These calculated values have been blurred a little, so none is exact

approximate HSE06 gives Si on Al's site next to a vacancy of Al in theta-Al2O3 [C2/m] (remark: the host may rearrange around Si_Al–v_Al(+1)) a complex binding energy for (Si_Al-v_Al)^• from Si_Al^• + v_Al^× (energy released on pairing) of -0.53 eV.
approximate HSE06 predicts that a vacancy–S defect pair (v_Si–S_O) in α-quartz silica [P3221] has a complex binding energy for (S_O-v_Si)^× from S_O^× + v_Si^× (energy released on pairing) of 6.35 eV.
approximate HSE06 gives Sc on Hf's site next to interstitial H in monoclinic HfO2 [P21/c] a complex binding energy for (Sc_Hf-H_i)^× from Sc_Hf′ + H_i^• (energy released on pairing) of 0.46 eV.